Crystal, Symmetry, System, Theory, Result
Ga8Rh3Er3, Immm, (010) slab, ML-DFT (r2SCAN), work function φ 4.14 eV
SnAgSr2, Fm-3m, (100) slab, "ML-BEEF-vdW, on RPBE's structures", BEEF-vdW-computed energy of adsorption for CO -0.68 eV